Estimates from a network trained on simulations for known or invented materials

At the ML-r2SCAN meta-GGA level, ReB (P42/nmc) shows an ε_2 at 633 nm of 26.